Estimated by a model fitted to DFT

Calculations on a film of Hf5Al3N (10-10) on CuAlSe2 (110) with surrogate r2SCAN+rVV10 (remark: this method failed a lab check: work of separation) yield a W_sep of 1.6 J m-2.
Calculations on a film of TiAl3 (001) on CsAgO (110) with surrogate r2SCAN+rVV10 (remark: this method failed a lab check: work of separation) yield a W_sep of 1.2 J m-2.
Calculations on a film of SiS2 (010) on Bi2Te3 (0001) with surrogate r2SCAN+rVV10 yield a W_sep of 0.2 J m-2.
Calculations on Fm-3m Cu(111) on Fmmm Cs2P3(111) with surrogate r2SCAN+rVV10 (remark: this method failed a lab check: work of separation) yield a W_sep of 0.7 J m-2.
Calculations on a film of K3AuO (110) on Y2O3 (110) with surrogate r2SCAN+rVV10 yield a W_sep of 1.3 J m-2.
With surrogate r2SCAN+rVV10, we obtain for Fd-3m MgCu2(110) on Pm-3m BaSnO3(110) (remark: this method failed a lab check: work of separation) a W_sep of 2.1 J m-2.
With surrogate r2SCAN+rVV10, we obtain for Ca (111)/YOF (0001) (remark: this method failed a lab check: a work of adhesion's change between two substrates) a W_sep of 0.5 J m-2.
With surrogate r2SCAN+rVV10, we obtain for P4mm BaTiO3(110) on F-43m InP(110) a W_sep of 1.2 J m-2.
Calculations on a film of TaAs (101) on GdVO4 (100) with surrogate r2SCAN+rVV10 (remark: this method failed a lab check: work of separation) yield a W_sep of 1.4 J m-2.
With surrogate r2SCAN+rVV10, we obtain for Pd (001)/TaN-ended ε-TaN-type TaN (11−21) (remark: this method has passed no lab check, and failed one on pairs that react) a W_sep of 3.8 J m-2.
Calculations on a film of YP (100) on PtP2 (100) with surrogate r2SCAN+rVV10 (remark: this method failed a lab check: work of separation) yield a W_sep of 1.7 J m-2.
With surrogate r2SCAN+rVV10, we obtain for a film of Ta6S (100) on LiB3O5 (100) (remark: this method failed a lab check: work of separation) a W_sep of 0.9 J m-2.
Calculations on a film of TbMg (100) on TaNi3 (001) with surrogate r2SCAN+rVV10 yield a W_sep of 3.5 J m-2.
Calculations on a film of FeAl6 (001) on NdCd (110) with surrogate r2SCAN+rVV10 yield a W_sep of 2.2 J m-2.
Calculations on a film of c-BN (111)A on CaCO3 (0001) with surrogate r2SCAN+rVV10 yield a W_sep of 1.6 J m-2.
With surrogate r2SCAN+rVV10, we obtain for P213 CoSi(100) on R-3m CuCrO2(1-102) (remark: this method failed a lab check: work of separation) a W_sep of 1.9 J m-2.
With surrogate r2SCAN+rVV10, we obtain for Hf (0001)/CaWO4 (001) (remark: this method failed a lab check: a work of adhesion's change between two substrates) a W_sep of 2.2 J m-2.
Calculations on a film of Mo2C (010) on Ti2O (10-10) with surrogate r2SCAN+rVV10 yield a W_sep of 5.3 J m-2.
Calculations on Pm-3m FeRh(110) on Pca21 HfO2(110) with surrogate r2SCAN+rVV10 (remark: this method failed a lab check: work of separation) yield a W_sep of 1.8 J m-2.
With surrogate r2SCAN+rVV10, we obtain for P63mc CdS(10-10) on Fm-3m CsF(100) a W_sep of 0.4 J m-2.
Calculations on a film of FePd (101) on ZnSb (010) with surrogate r2SCAN+rVV10 (remark: this method failed a lab check: work of separation) yield a W_sep of 1.9 J m-2.
Calculations on a film of SrTl (111) on cubic CdS (110) with surrogate r2SCAN+rVV10 (remark: this method failed a lab check: work of separation) yield a W_sep of 1.1 J m-2.
With surrogate r2SCAN+rVV10, we obtain for a film of BaAg5 (11-21) on YCu5 (10-10) a W_sep of 1.9 J m-2.
With surrogate r2SCAN+rVV10, we obtain for a film of Ir (110) on MgSiAs2 (001) (remark: this method failed a lab check: work of separation) a W_sep of 3.4 J m-2.
With surrogate r2SCAN+rVV10, we obtain for Cmcm VB(010) on P63/mmc Hf(10-11) a W_sep of 5.2 J m-2.
Calculations on a film of Ca3SnO (110) on InI (010) with surrogate r2SCAN+rVV10 yield a W_sep of 0.8 J m-2.
Calculations on P21/c Pd7Se2(001) on Pm-3m LaPd3(100) with surrogate r2SCAN+rVV10 yield a W_sep of 2.7 J m-2.
Calculations on K (110)/LiAlO2 (100) with surrogate r2SCAN+rVV10 (remark: this method failed a lab check: a work of adhesion's change between two substrates) yield a W_sep of 0.3 J m-2.
Calculations on a film of Pt2Ge3 (100) on Sr2Nb5O9 (001) with surrogate r2SCAN+rVV10 yield a W_sep of 1.5 J m-2.
Calculations on a film of LuIr2 (111) on fcc Co (111) with surrogate r2SCAN+rVV10 yield a W_sep of 3.8 J m-2.
Calculations on P63/mmc Tc(0001) on P42/mnm TiO2(101) with surrogate r2SCAN+rVV10 (remark: this method failed a lab check: work of separation) yield a W_sep of 2.2 J m-2.
Calculations on a film of Co2AlSi2 (11-20) on SrO (100) with surrogate r2SCAN+rVV10 (remark: this method failed a lab check: work of separation) yield a W_sep of 1 J m-2.